ML estimates (not calculations):

orthorhombic PdMn5Ti6 (space group Immm, No. 71) was studied in ML-r²SCAN, where its lowest plasma frequency equals 3.87 eV.
Within ML-r²SCAN, monoclinic Mg6AuPd2 (space group C2/m, No. 12) is found to have a lowest plasma frequency of 6.05 eV.
Within ML-r²SCAN, NbPdAs2 (space group Pnma) is found to have a lowest plasma frequency of 2.29 eV.
Within ML-r²SCAN, tetragonal V2TiZrHf4Te4 (space group P4mm, No. 99) is found to have a lowest plasma frequency of 0.91 eV.
tetragonal Sn2Ag (space group I4/mmm, No. 139) was studied in ML-r²SCAN, where its lowest plasma frequency equals 7.48 eV.
Within ML-r²SCAN, TaCoB3 (space group Cmcm) is found to have a lowest plasma frequency of 3.31 eV.
V6CoIr5 (space group C2/m) was studied in ML-r²SCAN, where its lowest plasma frequency equals 2.73 eV.
Within ML-r²SCAN, orthorhombic PdRuNb14 (space group Cmmm, No. 65) is found to have a lowest plasma frequency of 4.37 eV.
Within ML-r²SCAN, tetragonal La5BAs4 (space group I4/m, No. 87) is found to have a lowest plasma frequency of 1.22 eV.
orthorhombic Al2Au3La (space group Immm, No. 71) was studied in ML-r²SCAN, where its lowest plasma frequency equals 3.43 eV.
Within ML-r²SCAN, monoclinic Al3Mn4Zr2C3 (space group C2/c, No. 15) is found to have a lowest plasma frequency of 1.39 eV.
hexagonal RhSc3Hf3Sb2 (space group P-62m, No. 189) was studied in ML-r²SCAN, where its lowest plasma frequency equals 1.58 eV.
orthorhombic Pd2Rh3Mo3 (space group Immm, No. 71) was studied in ML-r²SCAN, where its lowest plasma frequency equals 3.69 eV.
ScHf3Al8 (space group R3m) was studied in ML-r²SCAN, where its lowest plasma frequency equals 2.32 eV.
orthorhombic Ni6TiZr5 (space group Immm, No. 71) was studied in ML-r²SCAN, where its lowest plasma frequency equals 2.77 eV.
Within ML-r²SCAN, Hf5Fe4Cu (space group P4/mmm) is found to have a lowest plasma frequency of 2.06 eV.